Estimated by a model fitted to DFT

Compound, Symmetry, System, Functional, Remark, Result
HfO₂, No. 29, "interstitial arsenic diffusion, polar orthorhombic, neutral charge state", surrogate r2SCAN meta-GGA, -, migration barrier 1.14 eV
4H-SiC, No. 186, arsenic atom occupying a carbon lattice site next to a fluorine atom occupying a carbon lattice site (As_C–F_C), estimated HSE06 hybrid DFT, shallow levels aren't counted, (2+/+) charge transition level above the VBM 2.31 eV
Al₂O₃, No. 12, "interstitial nickel diffusion, θ-phase, 1+ charge state", estimated HSE06 hybrid DFT, -, migration barrier 0.16 eV
monoclinic ZrO₂, -, silicon atom occupying a zirconium lattice site next to a tin atom occupying a zirconium lattice site (Si_Zr–Sn_Zr), ML-predicted HSE06 hybrid DFT, -, pair binding energy for (Si_Zr–Sn_Zr)⁺ formed from Si_Zr⁺ + Sn_Zr⁰ (isolated defects minus complex) 0.31 eV
HfZrO4, Pc, "Li on Zr's site next to Sr on Hf's site, an ordered alloy", surrogate HSE06 hybrid DFT, -, pair binding energy for Fermi level at the host's own trapped hole's level (isolated defects minus complex) 1.2 eV